Surrogate-model predictions

The S_O-Y_Hf pair in monoclinic HfO2 was studied in ML-estimated HSE06, where its complex binding energy for total charge +1 equals 0.74 eV.
Within estimated HSE06, a complex of a N_O substitution and a Li_i interstitial in alpha-Al2O3 in R-3c (remark: shallow levels aren't counted) is found to have a transition level above valence band (+4/+2) of 0.67 eV.
Within estimated HSE06, the Ga_Si-Cr_i complex in 4H-SiC in P63mc (remark: shallow levels aren't counted) is found to have a ε(0/-1) − E_V of 3.05 eV.